1. Al₃Zr electrode on a-HfO₂, with 4.5 interfacial O atoms per nm²: ML-r²SCAN (remark: a learned potential made the glass) unrelaxed work of separation 2.98 J/m²
2. largely disordered Al₃Ir electrode on a-ZrO₂: ML-r²SCAN (remark: a learned potential made the glass) unrelaxed work of separation 2.75 J/m²
3. CoMg electrode on a-ZrO₂: ML-r²SCAN (remark: a learned potential made the glass) unrelaxed work of separation 1.99 J/m²
4. largely disordered Mo₃La electrode on a-ZrO₂: ML-r²SCAN (remark: a learned potential made the glass) unrelaxed work of separation 3.79 J/m²
5. crystalline PtW on amorphous ZrO2: ML-r²SCAN (remark: a learned potential made the glass) unrelaxed work of separation 3.04 J/m²
6. crystalline Ta₃WN₄ electrode on a-HfSiO₄: ML-r²SCAN (remark: a learned potential made the glass) unrelaxed work of separation 0.72 J/m²
7. largely disordered Zn₃Os electrode on a-Al₂O₃: ML-r²SCAN (remark: a learned potential made the glass) unrelaxed work of separation 1.39 J/m²
8. WSn₃ electrode on a-ZrO₂: ML-r²SCAN (remark: a learned potential made the glass) unrelaxed work of separation 0.52 J/m²